A fitted model's guesses (not first-principles results)

orthorhombic Pd3S (001) deposited on monoclinic CuNbO3 (110) | ML-r2SCAN+rVV10 with HSE06 band edges (remark: this method failed a lab check) | n-type Schottky barrier: 0.68 eV
cubic HfN (100)/tetragonal Ca2ZnN2 (001) | ML-r2SCAN+rVV10 (remark: this method failed a lab check) | work of separation (WoS): 1.52 J/m2
TaTe2B4 (space group Immm), (114) surface | ML-r²SCAN | electron work function: 4.44 eV
tetragonal Li3Ta3OS2F12 (space group P4/n) | ML-r²SCAN | ΔEf: -3.09 eV per atom
monoclinic W2Au3P5 (space group P21/m) | ML-r²SCAN | direction-averaged coefficient of linear thermal expansion (CLTE) at 300 K: 7.9 10⁻⁶/K
cubic K6Na15Tl18Ge (space group Pm-3) | ML-r²SCAN | bulk modulus K: 18.4 GPa
Ca2Nb3O8 (space group C2/m) | ML-PBEsol+U | electronic part of the relative permittivity (εel): 5.40
tetragonal Ag2CdGeTe4 (space group I-4) | ML-r2SCAN+rVV10 (remark: without LO-TO splitting) | highest phonon wavenumber at q = 0 (without LO–TO splitting): 210 cm^-1